ML-r2SCAN+rVV10 gives the (100) face of Mg₃MnSe₄ (magnesium manganese selenide) in P4̄3m an ionization potential (IP) of 5.9 eV.
ML-r2SCAN+rVV10 with HSE06 band edges predicts that zinc antimonate (100) covered by thorium dioxide (110) has a valence band lineup (ThO₂ measured from ZnSb₂O₆) of 1.5 eV.
ML-r2SCAN+rVV10 gives the (110) surface of InGa2AlSb4 in P-42m a surface energy per unit area of 0.7 J m-2.
ML-r²SCAN gives amorphous Si87B13 oxynitride with 19% N (remark: a learned potential made the glass) a static relative permittivity of 4.4.
ML-HSE06 + SOC predicts that the InₓGa₁₋ₓSb (x = 0.3125)/In₀.₆₂₅Ga₀.₃₇₅As₀.₆₈₇₅Sb₀.₃₁₂₅ heterojunction, (001) orientation, at the in-plane lattice constant of InP (remark: this method failed a lab check) has a conduction band lineup (In₀.₆₂₅Ga₀.₃₇₅As₀.₆₈₇₅Sb₀.₃₁₂₅ measured from In₀.₃₁₂₅Ga₀.₆₈₇₅Sb) of -0.6 eV.
ML-r2SCAN+rVV10 with HSE06 band edges gives the nickel monoaluminide (110)/B-type pentoxide-type niobium pentoxide (111) interface an n-type barrier height of 0.4 eV.
ML-HSE06 + SOC predicts that the GaAs₁₋ₓPₓ (x = 0.0625)/InₓAl₁₋ₓP (x = 0.125) heterojunction, (001) orientation, at the in-plane lattice constant of GaAs₀.₁₂₅P₀.₈₇₅ (remark: this method failed a lab check) has a valence band lineup (GaAs₀.₉₃₇₅P₀.₀₆₂₅ measured from In₀.₁₂₅Al₀.₈₇₅P) of 1.1 eV.
ML-HSE06 + SOC predicts that the ZnSe₁₋ₓTeₓ (x = 0.9375)/Zn₀.₆₂₅Mg₀.₃₇₅Se₀.₂₅Te₀.₇₅ heterojunction, (110) orientation, at the in-plane lattice constant of InAs (remark: this method failed a lab check) has a conduction band lineup (Zn₀.₆₂₅Mg₀.₃₇₅Se₀.₂₅Te₀.₇₅ measured from ZnSe₀.₀₆₂₅Te₀.₉₃₇₅) of -0.1 eV.
ML-r2SCAN+rVV10 gives amorphous Sb48Te41S11 (remark: a learned potential made the glass) a gravimetric density of 5.6 g/cc.
ML-r2SCAN+rVV10 predicts that a-Si–Al–La–O (17.5 at.% Si, 13.9 at.% Al, 5.1 at.% La and 63.5 at.% O) (remark: a learned potential made the glass) has a gravimetric density of 3.2 g/cc.
ML-HSE gives a Te dopant on a Bi site in Bi₂Al₄O₉ (bismuth aluminum oxide) in Pbam (remark: further charges may be stable) a charge-state transition level (+1/0) referenced to the VBM of 2.9 eV.
ML-r2SCAN+rVV10 with HSE06 band edges predicts that the LuIr₂ (111)/cubic lanthanum aluminate (110) contact (remark: this method failed a lab check) has an n-type barrier height of 1.0 eV.
ML-r2SCAN+U predicts that BaV(SO₄)₂ in R3̄ has a bulk elastic modulus of 57 GPa.
ML-r²SCAN gives BaCdGa₄O₈ (barium cadmium gallium oxide) in P3̄1m an electron band mass of 0.3 m_e.
ML-r2SCAN+U gives the Be₅AlCo₂CuO₁₀ (001) surface in Pnma (from the bulk band edges) an ionization potential (IP) of 5.4 eV.
ML-r2SCAN+rVV10 with HSE06 band edges predicts that the tetragonal molybdenum dioxide (100)/cesium bromide (110) contact (remark: this method failed a lab check) has an n-type barrier height of 4.3 eV.
ML-r2SCAN with HSE06 band edges predicts that Te on the Ag site in Ag₂TiTe₃ (silver titanium telluride) in C2/m (Δμ at the growth limit of lowest defect ΔH_f) (remark: further charges may be stable) has an E_form (E_F at midgap) of 1.3 eV.
ML-r²SCAN predicts that a Ni₃Pt electrode on a-Al₂O₃ (remark: a learned potential made the glass) has a work of separation W_sep without relaxation of 1.5 J m-2.
ML-r²SCAN gives the (110) face of Rh₇Ge (rhodium germanide) in Fm3̄m an electron work function of 4.6 eV.
ML-HSE predicts that Sc₆PSe₅ in C2/m has an estimated band gap of 0.0 eV.
ML-r2SCAN+rVV10 predicts that Li3LaI6 in P4/mmm has an estimated band gap of 2.9 eV.
ML-r2SCAN+rVV10 with HSE06 band edges gives perovskite calcium stannate (001) covered by strontium cyanamide (011̄2) a valence band lineup (SrCN₂ measured from CaSnO₃) of 1.2 eV.
ML-r²SCAN gives a TiAu electrode on a-Al₂O₃ (remark: a learned potential made the glass) a work of separation W_sep without relaxation of 1.9 J m-2.
ML-r2SCAN+U predicts that Al2V3O6 in C2/m has a formation energy from the elements of -2.7 eV per atom.